Learned estimates of DFT results for known or invented materials (not simulated directly)

FeAlTe3 [Cc], Zn on Fe's site
functional: ML-r2SCAN+rVV10 with HSE06 band edges
remark: further charges may be stable
(1+/0) donor level above the valence band: 0.28 eV

calcium tungsten nitride (Ca3WN4) [Pmn21, No. 31], Cr substituting for Ca (CrCa)
functional: ML-r2SCAN with HSE06 band edges
remark: further charges may be stable
(1+/0) donor level above the valence band: 2.17 eV

zinc beryllium oxide (Zn3BeO4) [Pmn21, No. 31], Cl substituting for O (ClO)
functional: ML-r2SCAN with HSE06 band edges
remark: further charges may be stable
(1+/0) donor level above the valence band: 3.47 eV

silver magnesium gallium sulfide (AgMg2GaS4) [I-42m, No. 121], Sc substituting for Mg (ScMg)
functional: ML-DD-RSH-CAM
remark: further charges may be stable
(1+/0) donor level above the valence band: 3.35 eV

ScGeNbO6 [P-1, No. 2], O monovacancy (VO)
functional: ML-r2SCAN with HSE06 band edges
remark: further charges may be stable
(1+/0) donor level above the valence band: 3.64 eV

CsTmO2 [R-3m], interstitial Cs
functional: ML-r2SCAN with HSE06 band edges
remark: further charges may be stable; 4f levels left out
(1+/0) donor level above the valence band: 4.19 eV

gallium indium arsenide (GaIn3As4) [P-43m, No. 215], As-on-In antisite defect (AsIn)
functional: ML-r2SCAN with HSE06 band edges
remark: further charges may be stable
(1+/0) donor level above the valence band: 0.55 eV

CaGeO3 [Cmc21], F on O's site
functional: ML-r2SCAN with HSE06 band edges
remark: further charges may be stable
(1+/0) donor level above the valence band: 4.07 eV

barium tungsten oxide (Ba3W2O9) [R-3c, No. 167], F substituting for O (FO)
functional: ML-r2SCAN with HSE06 band edges
remark: further charges may be stable
(1+/0) donor level above the valence band: 3.86 eV

barium calcium selenide (BaCaSe2) [P4/nmm, No. 129], Se monovacancy (VSe)
functional: ML-HSE06
remark: further charges may be stable
(1+/0) donor level above the valence band: 2.54 eV

Zr3O3N2 [Cmcm, No. 63], Cr substituting for Zr (CrZr)
functional: ML-r2SCAN with HSE06 band edges
remark: further charges may be stable
(1+/0) donor level above the valence band: 1.05 eV

barium gallium mercury selenide (BaGaHgSe3) [I-43d, No. 220], Se self-interstitial (Se_i)
functional: ML-r2SCAN+rVV10 with HSE06 band edges
remark: further charges may be stable
(1+/0) donor level above the valence band: 0.48 eV